Machine-learning estimates for known or invented materials (not first-principles results).

ML-r2SCAN+rVV10 run on Pb5O4 (P4/n) finished: rigidity modulus = 13 GPa
ML-r2SCAN+U run on V3Si4Ge8S16O8 (Pna21) finished: rigidity modulus = 15 GPa
ML-r2SCAN+rVV10 run on ScAlP (Cmcm) finished: rigidity modulus = 67 GPa
ML-r2SCAN meta-GGA run on Li4Mg2AlSi (P-4m2) finished: rigidity modulus = 34 GPa